Estimates from a network trained on simulations for real and hypothetical materials.

Calculations on tetragonal Mg13Mn4VO18(001) (P4/nmm) with an ML model of the study of adsorption in HSE06+D4 (starting from r2SCAN's structures) yield an adsorption energy E_ads of OH calculated using HSE06 with the D4 dispersion correction of -0.6 eV. Calculations on the junction between InxAl1−xAs (x = 0.8125) and In0.25Al0.75As0.5625Sb0.4375, (110) orientation, at the in-plane lattice constant of AlAs0.4375Sb0.5625 with ML-HSE06+SOC (remark: this method failed a lab check) yield a valence band discontinuity ΔEv (positive if higher in In0.8125Al0.1875As) of -0.1 eV.